Estimated by a model fitted to DFT

Crystal & Symmetry & System & Theory & Remark & Result \\
\hline
beta-Ga2O3 & C2/m & Ti(Ga)–Sr(Ga) & ML-predicted HSE06 & - & binding energy (neutral pair from neutral constituents, positive means attraction) 3.31 eV \\
Si2N2O & Cmc21 & Mn on Si's site next to O on N's site & surrogate HSE06 & shallow levels aren't counted & acceptor level (0/-) below Ec 3.62 eV \\
hexagonal BN & - & Mo(B)–Be(B) & ML-estimated HSE06 & - & binding energy ((Be(B)-Mo(B))^{-} formed from Be(B)^{-} + Mo(B)^{0}, positive means attraction) 0.41 eV \\
alpha-quartz SiO2 & - & Li(i)–K(i) & ML-predicted HSE06 & - & binding energy (Fermi energy at the conduction band edge, positive means attraction) 0.05 eV \\